crystal, space group, functional, second-order elastic constant C12 [GPa]
PdBe2Se3, No. 131, ML-r2SCAN+rVV10, 44
PdNdP, No. 194, ML-r²SCAN, 109
RhSc2P, No. 11, ML-r²SCAN, 93
Ta9Ru5, Cmmm, ML-r²SCAN, 187